Rough figures, taken from calculations and perturbed at random.

For the Si$_{0.5}$Ge$_{0.5}$/Si(111) heterojunction with Sn on an interfacial Ge or Si site (0.65×10¹⁴/cm²) (remark: the alloy is an ordered stand-in), the approximate DFT (r2SCAN) segregation energy (from the interior of Si0.5Ge0.5) is about 0.0 eV.
If approximate DFT (r2SCAN) is used for bismuth substituted for arsenic or phosphorus at the interface between In$_{0.5}$Al$_{0.5}$As and the InP(001) substrate (1.43×10¹⁴/cm²), the resulting segregation energy (from the interior of InP) is about -0.1 eV.
Using approximate DFT (r2SCAN), we find that the segregation energy (from the interior of In0.5Al0.5As) for substitutional Mg on the Al, Ga or In site at the In$_{0.5}$Al$_{0.5}$As/In$_{0.5}$Ga$_{0.5}$As(001) heterointerface (0.72×10¹⁴/cm²) is about -0.23 eV.
For scandium substituted for gallium or indium at the interface between In$_{0.25}$Ga$_{0.75}$N and the GaN(0001) substrate (2.85×10¹⁴/cm²) (remark: a nearly equal site gives another shift), the approximate hybrid DFT (HSE06) segregation energy (from the interior of GaN) is about -0.1 eV.
Here the segregation energy (from the interior of Si) for Li as an interstitial at the interface of Ge on Si(001) (1.69×10¹⁴ per cm²) is given by approximate DFT (r2SCAN) as about 0.0 eV.
With the approximate DFT (r2SCAN) functional, the segregation energy (from the interior of In0.5Al0.5As) for Cu as an interstitial at the interface of In0.5Al0.5As on InP(001) (0.72×10¹⁴ per cm²) works out to -0.08 eV.
